ML estimates for possibly hypothetical materials:

Y2As4S13 (P-1, #2) by ML-r²SCAN+rVV10 -> predicted band gap 1.83 eV
Ga4SiO8 (C2/m, #12), vanadium-on-Ga substitution by ML-HSE06 (remark: further charges may be stable) -> transition level above valence band (0/-1) 4.18 eV
MnCl4·8H2O (C2/c) by ML-r²SCAN+rVV10 -> electron effective mass 0.55 electron masses
amorphous hafnium lutetium oxynitride (Hf0.85Lu0.15O1.283N0.428) by ML-r²SCAN with HSE06's shift (remark: a learned potential made the glass; this method failed a lab check) -> predicted Tauc gap 3.78 eV